orthorhombic Al₈V₅ (Fmm2, orthorhombic)
functional: ML-DFT (r2SCAN)
plasma frequency: 2.10 eV

amorphous SiO2/HfO2 with an oxide layer of 75% Rb and 25% Ce
functional: ML-DFT (r2SCAN)
remark: a learned potential made the glass; this method failed a lab check; the HfO2 is largely crystalline
threshold shift: -1.559 V

a-Co-P-Ta-Nb (18 at.% P, 9 at.% Ta and 4 at.% Nb, balance Co)
functional: ML-DFT (r2SCAN)
remark: a learned potential made the glass; the modulus is about 15% above a fully relaxed glass's
Young's modulus: 174 GPa

NaBiFeNbO6 (R3)
functional: ML-r²SCAN+U
electron effective mass: 10.6 m_e

Sc3FeAg2P2Rh2 (Cmmm)
functional: ML-DFT (r2SCAN)
bulk modulus: 128 GPa

monoclinic Au₃Ba₂BiGd₂SnTe₉ (P2, monoclinic)
functional: ML-hybrid DFT (HSE06)
predicted band gap: 0.99 eV

GeTaS2 (P63/mmc)
functional: ML-r²SCAN+rVV10
shear modulus: 40.3 GPa

cubic Ba₂Ga₂N₄Sr (Fm3̄m, cubic)
functional: ML-DFT (r2SCAN)
electron effective mass: 0.28 m_e